At the ML-DFT-r2SCAN level, Cd3Nb on amorphous ZrO2 (remark: a learned potential made the glass) shows a work per unit area to separate the interface without relaxation of 0.77 J m-2.

At the ML-DFT-r2SCAN level, a crystalline W₃Ir/amorphous HfO₂ stack, with 2 interfacial O atoms per nm² (remark: a learned potential made the glass) shows a work per unit area to separate the interface without relaxation of 3.08 J m-2.

According to ML-DFT-r2SCAN, a crystalline PtTa/amorphous HfO₂ stack, with 2 interfacial O atoms per nm² (remark: a learned potential made the glass) has a work per unit area to separate the interface without relaxation of 3.65 J m-2.

At the ML-DFT-r2SCAN level, a largely disordered Ca₃Ir/amorphous HfSiO₄ stack, with 4.5 interfacial O atoms per nm² (remark: a learned potential made the glass) shows a work per unit area to separate the interface without relaxation of 2.49 J m-2.

At the ML-DFT-r2SCAN level, a crystalline Ti₃MoC₄/amorphous ZrO₂ stack (remark: a learned potential made the glass) shows a work per unit area to separate the interface without relaxation of 1.53 J m-2.

According to ML-DFT-r2SCAN, a CdTa/amorphous ZrO₂ stack, with 7 interfacial O atoms per nm² (remark: a learned potential made the glass) has a work per unit area to separate the interface without relaxation of 2.77 J m-2.

At the ML-DFT-r2SCAN level, a crystalline NiBeC₂/amorphous HfO₂ stack (remark: a learned potential made the glass) shows a work per unit area to separate the interface without relaxation of 2.18 J m-2.

According to ML-DFT-r2SCAN, a crystalline Ni₃V/amorphous HfO₂ stack (remark: a learned potential made the glass) has a work per unit area to separate the interface without relaxation of 2.83 J m-2.

According to ML-DFT-r2SCAN, a CuTi/amorphous HfO₂ stack, with 7 interfacial O atoms per nm² (remark: a learned potential made the glass) has a work per unit area to separate the interface without relaxation of 3.84 J m-2.

At the ML-DFT-r2SCAN level, an Al₃Cr/amorphous Al₂O₃ stack, with 2 interfacial O atoms per nm² (remark: a learned potential made the glass) shows a work per unit area to separate the interface without relaxation of 1.71 J m-2.

At the ML-DFT-r2SCAN level, an Au₃Rh/amorphous HfO₂ stack (remark: a learned potential made the glass) shows a work per unit area to separate the interface without relaxation of 0.80 J m-2.

At the ML-DFT-r2SCAN level, a crystalline Ti₃Zn/amorphous HfSiO₄ stack (remark: a learned potential made the glass) shows a work per unit area to separate the interface without relaxation of 3.03 J m-2.

According to ML-DFT-r2SCAN, a crystalline ScTa/amorphous HfO₂ stack (remark: a learned potential made the glass) has a work per unit area to separate the interface without relaxation of 4.11 J m-2.

According to ML-DFT-r2SCAN, Al3Mo on amorphous ZrO2 with 2 O/nm² between them (remark: a learned potential made the glass) has a work per unit area to separate the interface without relaxation of 2.49 J m-2.

At the ML-DFT-r2SCAN level, MoTi on amorphous Al2O3 with 2 O/nm² between them (remark: a learned potential made the glass) shows a work per unit area to separate the interface without relaxation of 2.91 J m-2.

At the ML-DFT-r2SCAN level, an Al₃Ba/amorphous ZrO₂ stack (remark: a learned potential made the glass) shows a work per unit area to separate the interface without relaxation of 1.78 J m-2.

At the ML-DFT-r2SCAN level, a Lu₃Si/amorphous ZrO₂ stack (remark: a learned potential made the glass) shows a work per unit area to separate the interface without relaxation of 4.55 J m-2.

According to ML-DFT-r2SCAN, crystalline HfAlN2 on amorphous Al2O3 (remark: a learned potential made the glass) has a work per unit area to separate the interface without relaxation of 2.59 J m-2.

At the ML-DFT-r2SCAN level, crystalline Ni3Zr on amorphous ZrO2 with 7 O/nm² between them (remark: a learned potential made the glass) shows a work per unit area to separate the interface without relaxation of 3.59 J m-2.

At the ML-DFT-r2SCAN level, a largely disordered PtTi/amorphous Al₂O₃ stack (remark: a learned potential made the glass) shows a work per unit area to separate the interface without relaxation of 3.52 J m-2.

At the ML-DFT-r2SCAN level, Be3Ca on amorphous Al2O3 (remark: a learned potential made the glass) shows a work per unit area to separate the interface without relaxation of 2.40 J m-2.

According to ML-DFT-r2SCAN, a crystalline W₃ScN₄/amorphous Al₂O₃ stack, with 7 interfacial O atoms per nm² (remark: a learned potential made the glass) has a work per unit area to separate the interface without relaxation of 3.49 J m-2.

At the ML-DFT-r2SCAN level, an Au₃Al/amorphous ZrO₂ stack, with 4.5 interfacial O atoms per nm² (remark: a learned potential made the glass) shows a work per unit area to separate the interface without relaxation of 4.12 J m-2.

At the ML-DFT-r2SCAN level, an Os₃Hf/amorphous ZrO₂ stack (remark: a learned potential made the glass) shows a work per unit area to separate the interface without relaxation of 3.52 J m-2.

According to ML-DFT-r2SCAN, a crystalline Ta₃Be/amorphous HfO₂ stack, with 7 interfacial O atoms per nm² (remark: a learned potential made the glass) has a work per unit area to separate the interface without relaxation of 2.80 J m-2.

At the ML-DFT-r2SCAN level, a crystalline MoTi/amorphous SiO₂ stack (remark: a learned potential made the glass) shows a work per unit area to separate the interface without relaxation of 2.87 J m-2.

According to ML-DFT-r2SCAN, an Os₃Al/amorphous Al₂O₃ stack (remark: a learned potential made the glass) has a work per unit area to separate the interface without relaxation of 2.07 J m-2.

At the ML-DFT-r2SCAN level, a largely disordered Ni₃Hf/amorphous Al₂O₃ stack (remark: a learned potential made the glass) shows a work per unit area to separate the interface without relaxation of 3.39 J m-2.

According to ML-DFT-r2SCAN, an AlLa/amorphous Al₂O₃ stack (remark: a learned potential made the glass) has a work per unit area to separate the interface without relaxation of 2.35 J m-2.

At the ML-DFT-r2SCAN level, a MoTl/amorphous HfO₂ stack, with 7 interfacial O atoms per nm² (remark: a learned potential made the glass) shows a work per unit area to separate the interface without relaxation of 2.24 J m-2.

According to ML-DFT-r2SCAN, a largely disordered Sc₃V/amorphous HfO₂ stack, with 2 interfacial O atoms per nm² (remark: a learned potential made the glass) has a work per unit area to separate the interface without relaxation of 4.41 J m-2.

At the ML-DFT-r2SCAN level, GaRe on amorphous ZrO2 (remark: a learned potential made the glass) shows a work per unit area to separate the interface without relaxation of 0.91 J m-2.